To the reader: each result here is what a machine-learned model estimates the named functional would give, not a calculation or measurement. Some random noise has been added.

In estimated r2SCAN, the segregation energy associated with one selenium atom in place of a host Si atom at the interface of SiGe(110) with an overlayer of K (remark: an idealized interface) is -3.1 eV.
For the a-Sc0.6La0.4O1.5/Si(001) interface with an extra fluorine atom between lattice sites (remark: an idealized interface; a learned potential made the glass), the interface segregation energy at the estimated r2SCAN level of theory is -1.8 eV.
Modelling iron at an interstitial site at the plane of contact between Rh and Ge(001) (remark: an idealized interface) with estimated r2SCAN, one finds that the minimum segregation energy (interface minus semiconductor interior, at the most favourable site) is -3.02 eV.
We consider tantalum at an interstitial site at the interface between Au3Zn (relaxed from COD 1510522) and Si(111) (remark: an idealized interface), for which the estimated r2SCAN interface segregation energy is about -1.36 eV.
When one palladium atom in an interstitial position at the Ta2B/Si(110) interface (remark: an idealized interface) is treated with estimated r2SCAN, the dopant segregation energy is -1.5 eV.
